Estimated by a model fitted to DFT

Task: estimate the ML-HSE06 result for the 1NN complex of the S-on-O substitution with Re on the Ga sublattice in β-Ga2O3.
Answer: fixed-charge binding energy for Re_Ga(0) + S_O(0) → Re_Ga–S_O(0) 0.09 eV

Q: What does estimated HSE06 give for the nearest-neighbour configuration of the F interstitial and La substituting for Hf in monoclinic HfO2 (remark: shallow levels aren't counted)?
A: The E_C − ε(+1/0) is 5.28 eV.

Task: estimate the estimated DFT-HSE06 result for a complex of an In monovacancy and vanadium at an interstitial site in zincblende InP (F-43m) (remark: shallow levels aren't counted).
Answer: (+1/0) charge transition level above the VBM 0.09 eV

Task: estimate the ML-estimated HSE06 result for the 1NN complex of the Al_Zn substitutional defect with Ag on the In sublattice in InGaZnO4 (P2/m) (an ordered alloy).
Answer: charge-neutral pair binding energy 2.67 eV

Task: estimate the surrogate HSE06 result for Mo on In's site next to P on O's site in bixbyite In2O3 (remark: shallow levels aren't counted).
Answer: E(+5/+4) − E_VBM 0.74 eV

Q: What does ML-predicted HSE06 give for As on interstitial sites in the +1 charge state in SnO2 (P42/mnm) (rutile)?
A: The migration barrier is 0.88 eV.

Q: What does ML-predicted HSE06 give for a complex of an extra, interstitial Cu atom and a Li atom at an interstitial site in diamond-cubic Ge (Fd-3m)?
A: The complex binding energy for total charge +2 is -0.13 eV.

Q: What does ML-predicted HSE06 give for the Zr-on-Ga substitution with Zn occupying one Ga site as its nearest neighbour in zinc-blende GaSb?
A: The binding energy in the neutral charge state is 1 eV.

Q: What does ML-predicted HSE06 give for Lu on the Al sublattice next to the Mo-on-Al substitution in θ-Al2O3?
A: The binding energy of the pair in charge state +2 is 0.07 eV.

Q: What does estimated hybrid DFT (HSE06) give for a pair made of Na substituting for La and the vanadium interstitial in hexagonal lanthana?
A: The association energy (positive = bound) for (Na_La–vanadium_i)[3+] formed from Na_La[0] + vanadium_i[3+] is 2.11 eV.

Task: estimate the estimated HSE06 result for a Ta atom occupying an Al site beside a Hf atom occupying an Al site in wurtzite AlN (remark: shallow levels aren't counted).
Answer: energy of the +3/+2 transition above the valence band top 2.77 eV

Q: What does ML-HSE06 give for a nearest-neighbor pair of a C interstitial and a Cl atom occupying an As site in zinc-blende GaAs (F-43m) (remark: shallow levels aren't counted)?
A: The location of ε(0/-1) above the valence band edge is 1.31 eV.